Properties predicted by machine learning (not first-principles results)

crystal, symmetry, functional, elastic constant C33 [GPa]
Mg₄(BH₄)(BO₃)₂F, "C2, #5", ML-r2SCAN+rVV10 and r2SCAN, 79
CuScSiS₄, "I4̄, #82", ML-DFT (r2SCAN), 68